{"formula": "TbFe3(AlO3)4", "sg": "R32", "xc": "ML-r²SCAN+U and HSE06", "RI": 2.04}